These calculated values have been blurred a little, so none is exact

HfZrO4 (Pc), La on the Hf sublattice paired with the C_O substitutional defect at nearest-neighbour distance, an ordered alloy by approximate HSE06 (remark: the host may rearrange around C_O–La_Hf(+5); C_O–La_Hf(+5) may not be converged; the host may rearrange around C_O(+4)) => pair binding energy for a Fermi level at mid-gap 0.77 eV
zinc-blende InP, Sn_In-V_In pair by approximate HSE06 (remark: Sn_In–v_In(+1) can rearrange into a lower defect; Sn_In–v_In can rearrange into a lower defect; v_In(0) can rearrange into a lower defect; the host may rearrange around v_In(0); v_In can rearrange into a lower defect) => complex binding energy for total charge +1 0.26 eV
wurtzite AlN, C on N's site next to C on N's site by approximate HSE06 => binding energy of the 0 complex 0.31 eV
wurtzite GaN (P63mc), complex of F at a N site and Zn in place of one Ga atom by approximate HSE06 => (+1/-1) level measured from the valence band maximum 3.74 eV
HfO2 (Pca21), Br on interstitial sites in charge state +1, polar orthorhombic by approximate r2SCAN => hopping barrier for long-range diffusion (along [1 0 0]) 1.69 eV
α-quartz SiO2, interstitial O and substitutional As on the Si site on neighbouring sites by approximate HSE06 => +1/0 ionization level above the VBM 2.34 eV
Ta (Im-3m), Mo migration by the vacancy mechanism, bcc, on Ta's site, paired with a vacancy of Ta by approximate r2SCAN => migration energy (in all three dimensions) 1.08 eV
bulk 2H-MoS2, nearest-neighbour configuration of substitutional N on the S site and the Mo monovacancy by approximate HSE06 (remark: the host may rearrange around N_S–v_Mo(-3); N_S–v_Mo(-3) may not be converged; N_S–v_Mo can rearrange into a lower defect; v_Mo(-3) may not be converged) => binding energy with the Fermi level at the conduction band's bottom -0.43 eV
4H-SiC, Al on Si's site next to a vacancy of C by approximate HSE06 => binding energy (positive if they attract) (Al_Si(-1) + v_C(+1) → Al_Si–v_C(0)) 1.31 eV
zinc-blende SiGe (F-43m), C_Si-P_Ge complex, an ordered alloy by approximate HSE06 (remark: C_Si–P_Ge(-1) can rearrange into a lower defect; C_Si(0) can rearrange into a lower defect) => energy released by the reaction C_Si(0) + P_Ge(+1) + 2 e⁻ → C_Si–P_Ge(-1) -0.21 eV
hexagonal La2O3, nearest-neighbour pair of substitutional Si on the La site and Si at a site normally held by La by approximate HSE06 => binding energy (attraction positive) for Si_La(+1) + Si_La(+1) → Si_La–Si_La(+2) -0.04 eV
zinc-blende ZnSe, complex of Cl in place of one Se atom and In on the Zn site by approximate HSE06 => +2/0 level relative to the VBM 1.82 eV